Estimates for ideal, clean interfaces

| compound | functional | work of separation per unit area [J m⁻²] |
|---|---|---|
| cubic BaSnO3 (100) deposited on tetragonal Ba4As2O (001) | surrogate r²SCAN+rVV10 | 1.7 |